Estimated by a model fitted to DFT

formula	space group	case	theory	remark	result
Si	Fd-3m	interstitial Al diffusion, diamond-cubic, charge -1	ML-r2SCAN	-	migration enthalpy 1.04 eV
4H-SiC	-	complex of Te on the Si sublattice and Ni on the C sublattice at nearest-neighbour separation	ML-estimated HSE06	shallow levels aren't counted	distance of the +2/+1 level below the conduction band 2.19 eV
α-Al2O3	-	W_Al bound to a nearest-neighbour Al vacancy [0]	ML-r2SCAN	-	migration barrier 2.98 eV
C	Fd-3m	chromium hopping via vacancies, diamond-cubic, on C's site, paired with a vacancy of C, charge +1	ML-predicted r2SCAN	-	kinetic barrier to long-range diffusion 7.89 eV
α-quartz SiO2	-	complex of a Ge_Si substitution and an extra, interstitial beryllium atom	ML-HSE06	-	binding energy, neutral complex from neutral partners 1.34 eV
polar orthorhombic HfO2	-	complex of a single Fe interstitial and Sc occupying one Hf site at nearest-neighbour separation	estimated HSE06	shallow levels aren't counted	transition level for -1/-3 relative to the VBM 5.54 eV
wurtzite ZnO	-	Si_Zn substitution next to an extra, interstitial chromium atom	estimated HSE06	shallow levels aren't counted	transition level above valence band (+5/+4) 0.06 eV
Y2O3	-	vacancy-assisted Nb on Y sites (with V_Y) [-1], bixbyite	estimated r2SCAN	-	diffusion barrier 3.37 eV
monoclinic ZrO2	-	silicon on the oxygen site paired with interstitial potassium	ML-estimated HSE06	shallow levels aren't counted	+3/+1 level relative to the VBM 2.71 eV
HfZrO4	Pc	Al(i)^-1, ordered ferroelectric	ML-predicted r2SCAN	-	migration barrier 1.49 eV
wurtzite AlN	P63mc	magnesium substituting for aluminum paired with a P_N substitution	ML-HSE06	-	stabilization energy of the pair in Mg_Al(-1) + P_N(+1) → Mg_Al–P_N(0) 0.88 eV
cubic Sc2O3	-	Hf on Sc's site next to interstitial Mn	ML-predicted HSE06	shallow levels aren't counted	energy of the +1/0 transition above the valence band top 4.6 eV
rock-salt MgO	-	nearest-neighbour pair of the Na_Mg substitutional defect and the Zn-on-Mg substitution	ML-estimated HSE06	-	binding energy, neutral complex from neutral partners 1.23 eV
anatase TiO2	-	Ag replacing a Ti atom next to a Ni interstitial	surrogate HSE06	shallow levels aren't counted	E_C − ε(+3/+2) 3.11 eV
bulk 2H-MoS2	-	Lu substituting for Mo paired with the Mo vacancy	ML-estimated HSE06	-	binding energy for all-neutral constituents 1.19 eV
bixbyite In2O3	-	C_O with a neighbouring V_O, q = -2	ML-r2SCAN	-	migration barrier 2.62 eV
β-Ga2O3	C2/m	C on O's site next to interstitial Cr	estimated HSE06	-	association energy for C_O(+4) + Cr_i(+2) → C_O–Cr_i(+6) -1.92 eV